Surrogate-model predictions

V2AlC (0001) (P6_3/mmc) on Nb3Si2 (111) (P4/mbm) was studied in ML-r2SCAN+rVV10, where its W_sep equals 4.71 J m⁻².
Within ML-r2SCAN+rVV10, TmIn3 (100) (Pm-3m) on Dy (0001) (P6_3/mmc) is found to have a W_sep of 2.31 J m⁻².
P4/mmm TiAl(101) on I-42m Cu2ZnGeSe4(103) was studied in ML-r2SCAN+rVV10 (remark: this method failed a lab check: work of separation), where its W_sep equals 2.16 J m⁻².
Cs2ZrCl6 (110) (Fm-3m) on HfS3 (001) (P2_1/m) was studied in ML-r2SCAN+rVV10, where its W_sep equals 0.17 J m⁻².